At the ML-hybrid DFT (HSE06) level, Lu₂Zn₂SeS₄ in Pna2₁ shows a predicted band-gap energy of 2.8 eV. At the ML-DFT (r2SCAN) level, RhFe2Al7 in P4/mnc shows a bulk modulus B of 135 GPa. According to ML-hybrid DFT (HSE06), LaVGaRh in C222₁ has a predicted band-gap energy of 0.0 eV. At the ML-r2SCAN+rVV10 level, the interface between Cu (111) and YSi (111) (CrB structure) (remark: this method failed a lab check) shows a work of separation W_sep of 2.5 J/m^2. According to ML-r2SCAN+rVV10, V_La× in La₆Ge₂RuS₃ in C2/m (La-rich) has a formation enthalpy of 4.2 eV. According to ML-r2SCAN+rVV10, a single Pt ↔ Nb site swap in NbPtGa in F4̄3m (charge: 0) has an antisite pair formation energy (nearby sites) of 3.6 eV. According to ML-DFT (r2SCAN), the La₃W/amorphous HfO₂ interface, interfacial oxygen 4.5 nm⁻² (remark: a learned potential made the glass) has a work of separation W_sep without relaxation of 3.3 J/m^2. At the ML-DFT (r2SCAN) level, Sc5Sn3 on InGaP2(110) shows an areal energy density of the interface of -1.0 J/m^2. According to ML-DFT (r2SCAN), Y₃Si₂P₃O₁₃ in Pbam (remark: without LO-TO splitting) has a maximum zone-center phonon frequency (no LO-TO splitting) of 1171 1/cm. At the ML-DFT (r2SCAN) level, the (010) CoInSn surface in Pnma shows a workfunction of 4.3 eV. At the ML-DFT (r2SCAN) level, the (100) K₄IrH₆ surface in C2/m shows a workfunction of 2.0 eV. At the ML-r2SCAN+rVV10 level, amorphous Ga60B22Al12Zr6 oxynitride with 40% N (remark: a learned potential made the glass) shows an energy of formation from the elements of -1.7 eV/atom.